Note: every value here is a machine-learned estimate of the named method's result; none was calculated or measured. Some random noise has been added.

The surrogate r2SCAN value of the segregation energy per dopant atom for a single Al atom replacing Si at the plane of contact between amorphous Ga0.7La0.3O1.5 and Si(001) (remark: an idealized interface; a learned potential made the glass) is about -1.0 eV.
For the pair binding energy of H at an interstitial site as a nearest neighbour of substitutional H on the O site in anatase TiO2 (remark: all defects neutral), surrogate HSE06 yields about 1.32 eV.
For reference, the surrogate HSE06 binding energy for the nearest-neighbour pair of Zr at a site normally held by Ti and substitutional Ag on the Ti site in SrTiO3 (remark: all defects neutral) is 0.1 eV.
For rock salt-type TiN(001) covered first with F at an areal density of 9.0 nm^-2 and then with Pd(111) (remark: not checked against measurements), the interfacial work of separation expected from surrogate r2SCAN is 0.4 J/m2.
What does surrogate r2SCAN give for the segregation energy per atom (most stable interface position minus a position inside the semiconductor) of Ge substituting for Si at the interface of Si(110) with an overlayer of ErSb (rock salt) (remark: an idealized interface)? about -0.2 eV.
Checked the surrogate HSE06 pair dissociation energy (energy needed to split the neutral pair into isolated neutral defects) for C at a site normally held by O as a nearest neighbour of In substituting for Mg in MgO (Fm-3m) and got about 5.84 eV.
Here the impurity-modified work of separation for Pd(111) on Hf-ended orthorhombic perovskite-type SrHfO3(101) with 3.0 atoms of Cl per square nanometre trapped beneath the film (remark: not checked against measurements) is given by surrogate r2SCAN as 0.3 J/m2.
Density functional theory with surrogate HSE06 puts the incremental binding energy (separate cluster and interstitial minus the combined complex, all neutral) for the Ti_i defect bound to the dopant-decorated vacancy Te4V in silicon at about 0.2 eV.
The table lists the surrogate HSE06 binding energy (energy released when two neutral defects form a neutral pair) for one Bi atom in place of a host As atom in the first coordination shell of Sb on the Al sublattice in AlAs as about 0.7 eV.
Result for CoAl(110)/C54-type TiSi2(111) with 3.3e14 B atoms per square centimetre between film and substrate (remark: this method has passed no lab check, and failed one on pairs that react), surrogate r2SCAN+rVV10 level, relaxed separation work (lower of the values for leaving the impurity on the film or on the substrate): about 3.26 J/m2.
The surrogate r2SCAN data give the relaxed separation energy per unit area for an interface holding O at an areal density of 2.6 nm^-2 between Co(0001) and CeO2(111) (fluorite structure) (remark: not checked against measurements) as 1.6 J/m².
Density functional theory with surrogate r2SCAN+rVV10 puts the impurity-modified work of separation for a film of Au(111) on Nb2O5(111) (B-type pentoxide structure) with 5.0e14 O atoms per square centimetre at the interface (remark: this method failed a lab check: a work of adhesion's change between two substrates) at about 0.6 J/m².
Within surrogate HSE06, the pair dissociation energy (energy needed to split the neutral pair into isolated neutral defects) for the nearest-neighbour pair of the Sb_F substitutional defect and one Co atom in an interstitial position in CaF2 (Fm-3m) comes to about 4.0 eV.
Next is substitutional H on the O site paired with substitutional As on the O site at nearest-neighbour distance in rutile SnO2, where surrogate HSE06 puts the binding energy (energy released when two neutral defects form a neutral pair) at about 0.4 eV.
Our surrogate HSE06 estimate of the association energy (energy released on pairing, with all species neutral) for the nearest-neighbour configuration of substitutional Ba on the Si site and the V_Si defect in SiC (F-43m) is 3.8 eV.
